ML-r²SCAN with HSE06 band edges gives OsO2 on 4H-SiC(000-1) (remark: this method failed a lab check) an electron barrier of 1.63 eV.